Estimated by a model fitted to DFT

Within surrogate r2SCAN+rVV10, a H-phase Ti₂AlN(0001)/cubic NiAl(110) junction is found to have a work of interfacial separation of 4.55 J/m².
Within surrogate r2SCAN+rVV10, a hexagonal Ta₄AlC₃(0001)/β-MoTe₂(001) junction is found to have a work of interfacial separation of 1.74 J/m².
P6/mmm HfB2(10-11) on Fd-3m LuRh2(111) was studied in surrogate r2SCAN+rVV10, where its work of interfacial separation equals 4.51 J/m².
Within surrogate r2SCAN+rVV10, a tetragonal Mo₅Ge₃(100)/trirutile-type MgTa₂O₆(101) junction (remark: this method failed a lab check: work of separation) is found to have a work of interfacial separation of 1.88 J/m².
Ca(001)/Mo-terminated rhombohedral MoB2-structured MoB₂(0001) was studied in surrogate r2SCAN+rVV10 (remark: this method has passed no lab check, and failed one on pairs that react), where its work of separation (WoS) equals 2.05 J/m².
a Pu2C3-type Y₂C₃(100)/hexagonal MoC(101̄0) junction was studied in surrogate r2SCAN+rVV10, where its work of interfacial separation equals 3.01 J/m².
Be(0001)/orthorhombic perovskite-structured SrHfO₃(001) was studied in surrogate r2SCAN+rVV10 (remark: this method failed a lab check: a work of adhesion's change between two substrates), where its work of separation (WoS) equals 1.41 J/m².
Within surrogate r2SCAN+rVV10, a cubic ZrRu(110)/tetragonal Zr₃GeO₈(101) junction (remark: this method failed a lab check: work of separation) is found to have a work of interfacial separation of 2.63 J/m².
Within surrogate r2SCAN+rVV10, a trigonal SnS₂(0001)/cubic InSb(111)A junction is found to have a work of interfacial separation of 0.28 J/m².
a cubic Ir₃Ge₇(100)/antiperovskite Ti₃AlC(110) junction was studied in surrogate r2SCAN+rVV10, where its work of interfacial separation equals 4.34 J/m².
Within surrogate r2SCAN+rVV10, a B1 MgO(100)/cubic CaSe(100) junction is found to have a work of interfacial separation of 0.4 J/m².
a B2 YbIn(110)/high-temperature hexagonal BaAl₂O₄(0001) junction was studied in surrogate r2SCAN+rVV10 (remark: this method failed a lab check: work of separation), where its work of interfacial separation equals 1.78 J/m².
Within surrogate r2SCAN+rVV10, a body-centered cubic V(111)/cubic ZrO₂(111) junction (remark: this method failed a lab check: work of separation) is found to have a work of interfacial separation of 2.17 J/m².
a cubic CuI(111)A/hexagonal CdS(0001)A junction was studied in surrogate r2SCAN+rVV10, where its work of interfacial separation equals 0.61 J/m².
Within surrogate r2SCAN+rVV10, a monoclinic Ba₂ZnO₃(001)/orthorhombic SiSe₂(110) junction is found to have a work of interfacial separation of 0.4 J/m².
Within surrogate r2SCAN+rVV10, a fluorite-type PtIn₂(111)/body-centered cubic V(110) junction is found to have a work of interfacial separation of 2.85 J/m².
a tetragonal Ti₅Te₄(110)/orthorhombic CaAg(001) junction was studied in surrogate r2SCAN+rVV10, where its work of interfacial separation equals 1.05 J/m².
Au(111) on Y2Si2O7(111) (thortveitite structure) was studied in surrogate r2SCAN+rVV10 (remark: this method failed a lab check: a work of adhesion's change between two substrates), where its work of separation (WoS) equals 0.65 J/m².
Within surrogate r2SCAN+rVV10, a cubic GaAs(100)/cubic SrTiO₃(110) junction is found to have a work of interfacial separation of 0.84 J/m².
P63/mmc Hf2S(0001) on Fm-3m Al(110) was studied in surrogate r2SCAN+rVV10, where its work of interfacial separation equals 3.32 J/m².
K(110)/C40-structured VSi₂(0001) was studied in surrogate r2SCAN+rVV10 (remark: this method has passed no lab check, and failed one on pairs that react), where its work of separation (WoS) equals 0.81 J/m².
Within surrogate r2SCAN+rVV10, a CsCl-type TiRe(110)/cubic TiN(100) junction is found to have a work of interfacial separation of 3.05 J/m².
a body-centered cubic Ra(110)/orthorhombic Nb₂B₃(010) junction was studied in surrogate r2SCAN+rVV10, where its work of interfacial separation equals 1.3 J/m².
P4/mmm CoPt(100) on Pnma CaTiO3(001) was studied in surrogate r2SCAN+rVV10 (remark: this method failed a lab check: work of separation), where its work of interfacial separation equals 1.65 J/m².